| Crystal | Space group | Case | Functional | Remark | Transition level ε(-1/0) measured from the VBM [eV] |
|---|---|---|---|---|---|
| Cu2CdSiSe2S2 | C2, monoclinic | point defect P_Se | ML-HSE06 | further charges may be stable | 0.60 |
| Li(NH3)BH4 | Pnma | Si on N's site | ML-r2SCAN+rVV10 with HSE06 band edges | further charges may be stable | 5.12 |
| chalcopyrite BeSnP2 | - | vanadium substitutional on tin | ML-r2SCAN with HSE06 band edges | further charges may be stable | 0.60 |
| magnesium sulfide MgS | R3m, rhombohedral | point defect V_S | ML-r2SCAN with HSE06 band edges | further charges may be stable | 4.52 |
| MgCN2 | I-4m2, tetragonal | point defect Li_Mg | ML-r2SCAN with HSE06 band edges | further charges may be stable | 1.04 |
| Si | Fd-3m, cubic | point defect W_Si | ML-HSE06 | further charges may be stable | 1.01 |
| yttrium scandium indium selenide YSc2In3Se6 | C2/m, monoclinic | point defect Zr_Y | ML-HSE06 | further charges may be stable | 0.57 |
| Ru2Si3 | Pbcn | Al on Si's site | ML-HSE06 | further charges may be stable | 0.00 |
| bismuth gallium oxide Bi2Ga4O9 | Pbam, orthorhombic | point defect N_O | ML-r2SCAN with HSE06 band edges | further charges may be stable | 1.51 |
| Y2Si2O7 | P21/m | Ir on Y's site | ML-HSE06 | further charges may be stable | 3.66 |
| scandium oxide Sc2O3 | Ia-3, cubic | point defect Cl_O | ML-HSE06 | further charges may be stable | 5.34 |
| Cu2CdGeSe2S2 | C2, monoclinic | point defect Li_Cd | ML-HSE06 | further charges may be stable | 0.06 |
| BaY2ZrTe6 | P-31m | Te vacancy | ML-HSE06 | further charges may be stable | 1.46 |
| Sr2Zr3O8 | C2/m | P on O's site | ML-r2SCAN with HSE06 band edges | further charges may be stable | 3.05 |
| Li4HfSiSe3O3 | Cmmm | Al on Li's site | ML-r2SCAN with HSE06 band edges | further charges may be stable | 2.96 |
| AgSnO(AsO4) | C2/c, monoclinic | point defect Sb_Sn | ML-DD-RSH-CAM | further charges may be stable | 3.50 |
| BaMn2SbP | I4mm, tetragonal | point defect C_Sb | ML-HSE06 | further charges may be stable | 0.27 |
| ruthenium germanide RuGe2 | Pnnm, orthorhombic | point defect Al_Ge | ML-r2SCAN with HSE06 band edges | further charges may be stable | 0.00 |
| CdS | F-43m | Au on Cd's site | ML-r2SCAN with HSE06 band edges | further charges may be stable | 1.13 |
| WSe2 | R3m | Se on W's site | ML-r2SCAN+rVV10 with HSE06 band edges | further charges may be stable | 0.75 |
| sodium thorium molybdenum oxide Na4ThMo4O16 | I41/a, tetragonal | point defect O_i | ML-r2SCAN with HSE06 band edges | further charges may be stable | 3.02 |
| Au2O3 | Fdd2 | C on O's site | ML-r2SCAN with HSE06 band edges | further charges may be stable | 2.02 |
| gallium aluminum nitride GaAl2N3 | Cc, monoclinic | point defect Zn_Ga | ML-r2SCAN with HSE06 band edges | further charges may be stable | 1.13 |
| lanthanum yttrium chromium oxide LaYCrO6 | Pc, monoclinic | point defect P_Cr | ML-HSE06 | further charges may be stable | 1.15 |
| cadmium aluminum molybdenum oxide Cd4Al6MoO16 | I-43m, cubic | point defect In_Cd | ML-r2SCAN with HSE06 band edges | further charges may be stable | 4.35 |
| potassium copper sulfide KCuS | Pnma, orthorhombic | point defect Ni_Cu | ML-HSE06 | further charges may be stable | 2.69 |
| BeSiTe4Os2Ru | P2/m | Ru vacancy | ML-r2SCAN with HSE06 band edges | further charges may be stable | 0.42 |
| triclinic Tl(NO₃)₂ | No. 1 | thallium-on-nitrogen antisite | ML-r2SCAN with HSE06 band edges | further charges may be stable | 2.45 |
| antifluorite Mg2C | - | point defect B_C | ML-DD-RSH-CAM | further charges may be stable | 0.72 |
| Y-Au-Bi compound Y3Au3Bi4 | I-43d, cubic | point defect In_Y | ML-HSE06 | further charges may be stable | 0.50 |
| copper phosphide CuP10 | P-1, triclinic | point defect Ge_P | ML-r2SCAN+rVV10 with HSE06 band edges | further charges may be stable | 0.42 |
| Ag2CdSiSe3S | Cm, monoclinic | point defect V_Se | ML-DD-RSH-CAM | further charges may be stable | 1.54 |